PbAgAu in P63/mmc, (10-10) face by ML-DFT-r2SCAN -> workfunction 4.13 eV
Pd8Zn9 in Immm, (0 1 1) face by ML-DFT-r2SCAN -> workfunction 4.39 eV